Surrogate-model predictions

ML-predicted r2SCAN+rVV10 predicts that Te (10-10) covered by LaCuO3 (11-20) (remark: this method failed a lab check: work of separation) has an interface separation energy of 0.56 J/m2.
ML-predicted r2SCAN+rVV10 gives MgGeN2 (010) covered by YMg (110) (remark: this method failed a lab check: work of separation) an interface separation energy of 2.41 J/m2.
ML-predicted r2SCAN+rVV10 predicts that Fe3Al2Si4 (021) covered by Bi4Se3 (0001) has an interface separation energy of 1.1 J/m2.
ML-predicted r2SCAN+rVV10 predicts that ScAl3 (100) covered by Pt (111) has an interface separation energy of 5.13 J/m2.